Estimated by a model fitted to DFT

Compound  Space group  Case  Theory  Result
SiC  P63mc  I migration by the interstitial mechanism, 4H, charge +1  ML-estimated r2SCAN  diffusion barrier 1.91 eV
TaC  Fm-3m  gold hopping via vacancies, rock-salt, on Ta's site, paired with a vacancy of Ta  surrogate r2SCAN  hopping barrier for long-range diffusion 4.38 eV
AlAs  F-43m  interstitial N atoms [+1], zinc-blende  estimated HSE06  long-range migration barrier 1.63 eV
ZrO2  P42/nmc  +1 state of interstitially diffusing Co, tetragonal  ML-predicted HSE06  migration enthalpy 2.03 eV